Mg2As1.91P0.09O7 possesses an ML-estimated highest optical phonon frequency of 1080 wavenumbers. Ga2I2O13P2 possesses an ML-estimated atomic volume Ω of 13.17 Å³ per atom. ClSbSn possesses an ML-estimated formation enthalpy of -0.58 eV/atom. Li2Ca2BaCd2Sb4 possesses an ML-estimated thermal conductivity of 1.22 W/(m K). indium antimonate possesses an ML-estimated highest optical phonon frequency of 831 wavenumbers. AsCs2 possesses an ML-estimated electron effective mass of 0.417 m0. SiCBr2H2 possesses an ML-estimated band gap of 5.64 electronvolts. ZrMo2O7.6S0.4 possesses an ML-estimated elastic constant C11 of 208 GPa. K6O5Pb possesses an ML-estimated elastic constant C44 of 18.1 GPa. FFeS4Sr3 (Pnma) possesses an ML-estimated band gap of 1.12 electronvolts. Os4SmSn8 possesses an ML-estimated elastic modulus of 141 GPa. I3N possesses an ML-estimated band gap of 1.53 electronvolts. Al2GePbSe6 possesses an ML-estimated band gap of 2.23 electronvolts. B2PbO5 possesses an ML-estimated highest optical phonon frequency of 1160 wavenumbers. Ba0.5Sr2.5WNbO8.5 possesses an ML-estimated band gap of 4.02 electronvolts. BeNa2S4Sn possesses an ML-estimated band gap of 2.89 electronvolts.